amorphous Ti0.6Ga0.4O1.8 on InAs was studied in ML-r2SCAN with hybrid band edges (remark: a learned potential made the glass; this method failed a lab check), where its ΔE$_{c}$ (barrier for electrons) equals 2.27 eV.
the interface between a-Sr$_{0.7}$Mg$_{0.3}$O and 4H-SiC was studied in ML-r2SCAN with hybrid band edges (remark: a learned potential made the glass; this method failed a lab check), where its ΔE$_{c}$ (barrier for electrons) equals -0.37 eV.
Within ML-r2SCAN with hybrid band edges, amorphous Si0.6Al0.4N1.2 on Ge (remark: a learned potential made the glass; this method failed a lab check) is found to have a ΔE$_{c}$ (barrier for electrons) of 2.23 eV.
the interface between a-Hf$_{0.9}$Sc$_{0.1}$O$_{1.95}$ and 4H-SiC was studied in ML-r2SCAN with hybrid band edges (remark: a learned potential made the glass; this method failed a lab check), where its ΔE$_{c}$ (barrier for electrons) equals 0.86 eV.
Within ML-r2SCAN with hybrid band edges, the interface between a-Al$_{0.8}$La$_{0.2}$S$_{1.5}$ and GaN (remark: a learned potential made the glass; this method failed a lab check) is found to have a ΔE$_{c}$ (barrier for electrons) of 1.87 eV.
the interface between a-P$_{0.6}$Zr$_{0.4}$O$_{2.3}$ and GaN was studied in ML-r2SCAN with hybrid band edges (remark: a learned potential made the glass; this method failed a lab check), where its ΔE$_{c}$ (barrier for electrons) equals 3.19 eV.
Within ML-r2SCAN with hybrid band edges, the interface between a-Ti$_{0.9}$Dy$_{0.1}$O$_{1.95}$ and 4H-SiC (remark: a learned potential made the glass; this method failed a lab check; 4f levels left out) is found to have a ΔE$_{c}$ (barrier for electrons) of -0.42 eV.
Within ML-r2SCAN with hybrid band edges, the interface between a-Si$_{0.7}$B$_{0.3}$O$_{1.85}$ and monolayer MoS$_{2}$ (remark: a learned potential made the glass; this method failed a lab check) is found to have a ΔE$_{c}$ (barrier for electrons) of 3.46 eV.
amorphous Si0.8Y0.2O1.9 on InAs was studied in ML-r2SCAN with hybrid band edges (remark: a learned potential made the glass; this method failed a lab check), where its ΔE$_{c}$ (barrier for electrons) equals 4.70 eV.
Within ML-r2SCAN with hybrid band edges, the interface between a-P$_{0.8}$Po$_{0.2}$O$_{2.4}$ and GaN (remark: a learned potential made the glass; this method failed a lab check) is found to have a ΔE$_{c}$ (barrier for electrons) of 3.20 eV.
the interface between a-Mg$_{0.8}$Sc$_{0.2}$O$_{0.94}$N$_{0.1}$ and monolayer WSe$_{2}$ was studied in ML-r2SCAN with hybrid band edges (remark: a learned potential made the glass; this method failed a lab check), where its ΔE$_{c}$ (barrier for electrons) equals 2.31 eV.
the interface between a-SiTe$_{0.8}$N$_{0.8}$ and InGaP$_{2}$ was studied in ML-r2SCAN with hybrid band edges (remark: a learned potential made the glass; this method failed a lab check), where its ΔE$_{c}$ (barrier for electrons) equals 1.32 eV.